Cu3Au(111)/rutile-structured GeO2(110) interface by ML-r2SCAN+rVV10 with HSE06 band edges → n-type barrier height 0.58 eV
N solute in Cu at 850 K by ML-r2SCAN → free energy change per solute atom on segregation from the bulk to grain boundaries -0.57 eV
Zr4Pt3Pd in Pm by ML-r2SCAN → predicted Eg 0.00 eV
ZnGa2TiN4 in I-42m by ML-r2SCAN → modulus of elasticity in shear 85 GPa